ML estimates for possibly hypothetical materials (not simulated directly).

formula & method & remark & electron barrier [eV] \\
\hline
interface between a-Er$_{0.9}$Zr$_{0.1}$O$_{1.13}$N$_{0.28}$ and GaN & ML-r2SCAN with hybrid band edges & a learned potential made the glass; this method failed a lab check; 4f levels left out & 1.13 \\